These calculated values have been blurred a little, so none is exact

hexagonal GaN, nearest-neighbor pair of Cd at a Ga site and substitutional As on the N sublattice; approximate HSE06 (remark: As_N–Cd_Ga can rearrange into a lower defect); reaction energy gain for As_N(0) + Cd_Ga(0) → As_N–Cd_Ga(0) 0.48 eV
α-Al2O3, H interstitial next to the H_i defect; approximate HSE06; association energy for H_i(-1) + H_i(+1) → H_i–H_i(0) 2.88 eV
zinc-blende GaAs (space group F-43m), O on the As sublattice directly beside As occupying one Ga site; approximate HSE06 (remark: the host may rearrange around O_As(-1)); association energy for As_Ga(0) + O_As(-1) → As_Ga–O_As(-1) 1.64 eV
wurtzite ZnO, nearest-neighbor pair of an oxygen vacancy and a vacancy on the oxygen site; approximate HSE06; stabilization energy of the pair in v_O(0) + v_O(+2) → v_O–v_O(+2) 0.3 eV
diamond cubic Si (space group Fd-3m), substitutional B on the Si site immediately neighbouring a single Cu interstitial; approximate HSE06; fixed-charge binding energy for B_Si(-1) + Cu_i(+1) → B_Si–Cu_i(0) 0.66 eV
cubic BN, C_N-V_B pair; approximate HSE06 (remark: C_N–v_B(+1) can rearrange into a lower defect; C_N–v_B can rearrange into a lower defect); binding energy (positive if they attract) (C_N(+1) + v_B(0) → C_N–v_B(+1)) 1.79 eV
bixbyite In2O3 (space group Ia-3), complex of a Mg atom occupying an In site and an extra, interstitial F atom; approximate HSE06 (remark: Mg_In–F_i(0) can rearrange into a lower defect; Mg_In–F_i can rearrange into a lower defect; F_i can rearrange into a lower defect); binding energy (positive if they attract) (between neutral defects) 0.38 eV
bixbyite Y2O3, Al_Y-Ca_Y complex; approximate HSE06 (remark: the host may rearrange around Al_Y–Ca_Y(+1)); binding energy (attraction positive) for Al_Y(+2) + Ca_Y(-1) → Al_Y–Ca_Y(+1) 0.97 eV
zinc-blende ZnTe, Cl on Te's site next to a vacancy of Te; approximate HSE06 (remark: the host may rearrange around Cl_Te–v_Te(+1); v_Te can rearrange into a lower defect); energy lowering upon pairing, Cl_Te(+1) + v_Te(0) → Cl_Te–v_Te(+1) 0.59 eV
tungstenite (WS2) (space group P63/mmc), nearest-neighbor pair of a hydrogen atom at an interstitial site and a hydrogen interstitial; approximate HSE06; pair binding energy for a Fermi level at mid-gap 1.72 eV
zinc-blende SiGe, nearest-neighbour pair of one Ga atom in place of a host Si atom and substitutional P on the Ge site, an ordered alloy; approximate HSE06; fixed-charge binding energy (q = 0) 0.37 eV
monoclinic HfO2, complex of a Sc_Hf substitution and Ta in place of one Hf atom; approximate HSE06 (remark: the host may rearrange around Sc_Hf(+1)); binding energy for E_F pinned at the host's own trapped hole's level 0.15 eV
InGaZnO4 (space group P2/m), W on the In sublattice with a vacant Zn site as its nearest neighbour, an ordered alloy; approximate HSE06; pair binding energy (W_In(+2) + v_Zn(-2) → W_In–v_Zn(0)) 1.62 eV
diamond-cubic Ge (space group Fd-3m), C_Ge-S_Ge complex; approximate HSE06; binding energy of the pair in charge state +1 0.46 eV
m-ZrO2, nearest-neighbour configuration of a single La atom replacing Zr and N occupying one O site; approximate HSE06 (remark: the host may rearrange around La_Zr–N_O(+5); La_Zr–N_O(+5) may not be converged); binding energy (attraction positive) for La_Zr(0) + N_O(+5) → La_Zr–N_O(+5) 1.41 eV
wurtzite AlN, complex of B on the Al site and Ca substituting for Al; approximate HSE06; equilibrium binding energy at the valence band's top 0.7 eV